Surrogate-model predictions

RuAl(110) bonded to Ti-terminated Ti$_{5}$Si$_{3}$(0001) (Mn5Si3 structure) | ML-estimated r²SCAN+rVV10 (remark: this method has passed no lab check, and failed one on pairs that react) | work of separation 3.68 J/m²
Co$_{2}$MnGa(110)/LaPt$_{2}$(111) interface | ML-estimated r²SCAN+rVV10 | work of separation 2.98 J/m²
In(101) bonded to MoSi$_{2}$(110) (molybdenum disilicide structure) | ML-estimated r²SCAN+rVV10 (remark: this method has passed no lab check, and failed one on pairs that react) | work of separation 1.64 J/m²
LaFeO$_{3}$(100)/Na$_{3}$OCl(110) interface | ML-estimated r²SCAN+rVV10 | work of separation 0.87 J/m²
HfB$_{2}$(10-11)/Nb(111) interface | ML-estimated r²SCAN+rVV10 | work of separation 4.13 J/m²
NiSi$_{2}$(110)/hexagonal Co(0001) interface | ML-estimated r²SCAN+rVV10 | work of separation 3.81 J/m²
FeRh(111)/VIr$_{3}$(110) interface | ML-estimated r²SCAN+rVV10 | work of separation 5.62 J/m²
CuAl$_{2}$(110)/CoSi(110) interface | ML-estimated r²SCAN+rVV10 | work of separation 2.78 J/m²
P63/mmc Zn(0001) on Cmcm YSi(001) | ML-estimated r²SCAN+rVV10 | work of separation 1.69 J/m²
P63/m Nb3Se4(10-10) on Fm-3m YN(100) | ML-estimated r²SCAN+rVV10 (remark: this method failed a lab check: work of separation) | work of separation 1.51 J/m²
Fe(100)/PtAl(111) interface | ML-estimated r²SCAN+rVV10 | work of separation 3.19 J/m²
Pnma IrGe(001) on P4mm PbTiO3(100) | ML-estimated r²SCAN+rVV10 (remark: this method failed a lab check: work of separation) | work of separation 1.09 J/m²